{"formula": "wurtzite-stannite Cu2MgSiS4", "case": "V_{Cu} (q = 0), Cu-rich regime", "xc": "ML-r²SCAN", "E_form [eV]": 0.6}